Approximate values from a learned model for materials that may not exist (not first-principles results)

ML-DFT-r2SCAN predicts that YPd2Al2 [I4/mmm] has a ρ(300 K) of 17.3 micro-ohm cm.
ML-DFT-r2SCAN predicts that Sr3Ca2MgTe3Se3 [P2_12_12, No. 18] has an average linear thermal expansion coefficient at 300 K of 15.1 ×10⁻⁶ K⁻¹.
ML-DFT-r2SCAN gives a Cd gate electrode on a-ZrO2 (remark: a learned potential made the glass; this method failed a lab check) a Φm,eff of 3.86 eV.
ML-r2SCAN+D4 predicts that WAs2O7 [P21/c] has a static dielectric constant ε0 of 9.8.
ML-r2SCAN+rVV10 gives amorphous Fe72Nb28 oxide (remark: a learned potential made the glass) an elastic modulus of 89 GPa.
ML-DFT-r2SCAN predicts that ReTeS [P-1, No. 2] has a shear modulus of 25.7 GPa.
ML-DFT-r2SCAN predicts that a Sn3Zn gate electrode on a-ZrO2, interfacial oxygen 4.5 nm⁻² (remark: a learned potential made the glass; this method failed a lab check) has a Φm,eff of 4.52 eV.
ML-r2SCAN+rVV10 predicts that Ca2MgBi4S9 [P1, No. 1] has a bulk modulus K of 46.6 GPa.
ML-r2SCAN and r2SCAN+rVV10 predicts that C22H24Cd2N10O12S2 [P-1] has a high-frequency dielectric constant of 2.94.
ML-GW (G₀W₀@r2SCAN) predicts that Bi4I3BrO4 [Ibca, No. 73] has a predicted energy band gap of 2.70 eV.
ML-DFT-r2SCAN predicts that LaRu4Au [P-6m2] has an E_form of -0.05 eV atom⁻¹.
ML-DFT-r2SCAN gives a ZrPt gate electrode on a-HfO2 (remark: a learned potential made the glass; this method failed a lab check) a Φm,eff of 3.63 eV.